crystal, space group, theory, unscreened Drude plasma frequency ħω_p [eV]
Pt2SnTe2, P21/m, ML-r²SCAN+rVV10, 3.59